Estimates, from a fitted model

Each compound, then its ML-estimated energy gap [electron-volts]
LiCsO₅Si₂ is 7.23
Mg₀.₃₄Mn₀.₆₆GeN₂ (#33) is 2.69
Ta₂Li₂BaO₇ is 3.82
Ca₅B₂.₇Ag₀.₃O₉F is 4.87
HgCuLaTe₃ is 0.86
VNbO₅ is 2.43
CeKS₄ is 2.06
CaCl₂O₆ is 7.60
Ge0.4P0.6 is 1.20
AgAl₀.₉₈Ga₀.₀₂Te₂ is 2.19
Rb₂.₂₅K₀.₇₅Li₄B₇O₁₄ is 6.32
Zn₀.₉₅Cd₀.₀₅In₂S₄ is 2.74
ZrGe₀.₈Si₀.₂O₄ is 5.79
CdH₆S₄N₄O₂ is 3.45
Sc₂CaC₂ is 1.13
AgCdAsSe₃ is 1.57
Rb₆BaTe₄ is 2.92
Cd3Ga6NiS13 is 2.71
Mg0.03Cd0.97Ga2O4 (Fd-3m) is 3.62
Al₀.₆Ga₀.₄As₀.₅₆Sb₀.₄₄ is 1.45
HgB2S4 is 2.93
Na₂BaGeTe₄ is 1.39
SiGeSe is 1.04
Y2Se3 (P21/c) is 2.15